Surrogate-model predictions

4H-SiC in P63mc, Ge on Si's site next to Pt on C's site | ML-estimated DFT-HSE06 (remark: shallow levels aren't counted) | (2+/3+) thermodynamic transition level above the valence band edge 0.12 eV
wurtzite AlN in P63mc, Te on N's site next to Y on Al's site | estimated DFT-HSE06 (remark: shallow levels aren't counted) | (0/+) thermodynamic transition level above the valence band edge 5.05 eV
diamond-cubic Ge in Fd-3m, B on Ge's site next to interstitial F | estimated DFT-HSE06 (remark: shallow levels aren't counted) | (2-/0) thermodynamic transition level above the valence band edge 0.58 eV
theta-Al2O3, niobium-for-aluminum substitution adjacent to a gallium-for-aluminum substitution (NbAl–GaAl) | surrogate DFT-HSE06 (remark: shallow levels aren't counted) | (0/+) thermodynamic transition level above the valence band edge 4.3 eV
ordered Hf0.5Zr0.5O2 in #7, hafnium vacancy adjacent to antisite zirconium on the oxygen sublattice (VHf–ZrO), an ordered alloy | ML-DFT-HSE06 (remark: shallow levels aren't counted) | (3-/2-) thermodynamic transition level above the valence band edge 4.68 eV
zincblende TeZn, zinc vacancy adjacent to an oxygen-for-tellurium substitution (VZn–OTe) | ML-DFT-HSE06 (remark: shallow levels aren't counted) | (-/0) thermodynamic transition level above the valence band edge 0.31 eV
C-type O3Y2, zinc-for-yttrium substitution adjacent to a tungsten-for-yttrium substitution (ZnY–WY) | ML-estimated DFT-HSE06 (remark: shallow levels aren't counted) | (2+/3+) thermodynamic transition level above the valence band edge 0.34 eV
ZB AsGa, iron-for-gallium substitution adjacent to a chlorine-for-arsenic substitution (FeGa–ClAs) | ML-estimated DFT-HSE06 (remark: shallow levels aren't counted) | (-/+) thermodynamic transition level above the valence band edge 1.27 eV
diamond cubic Si, nitrogen interstitial adjacent to a silver substitutional (N_{i}–Ag_{Si}) | estimated DFT-HSE06 (remark: shallow levels aren't counted) | (-/0) thermodynamic transition level above the valence band edge 0.78 eV
MgO in Fm-3m, F on O's site next to a vacancy of O | surrogate DFT-HSE06 (remark: shallow levels aren't counted) | (2+/3+) thermodynamic transition level above the valence band edge 2.22 eV
bixbyite In2O3 in #206, iron interstitial adjacent to a selenium-for-oxygen substitution (Fe_{i}–Se_{O}) | ML-DFT-HSE06 (remark: shallow levels aren't counted) | (0/+) thermodynamic transition level above the valence band edge 2.54 eV
A-La2O3, arsenic-for-oxygen substitution adjacent to a silver-for-lanthanum substitution (AsO–AgLa) | ML-DFT-HSE06 (remark: shallow levels aren't counted) | (3+/5+) thermodynamic transition level above the valence band edge 1.26 eV